Approximate values from a learned model for materials that may not exist (not first-principles results)

[ML-DFT (r2SCAN)] MnIrSe [No. 216]: formation energy = -0.25 eV per atom
[ML-r2SCAN+rVV10] L10 MnPt (101)/cubic RuAl (100) (remark: this method failed a lab check): work of separation = 4.62 J/m²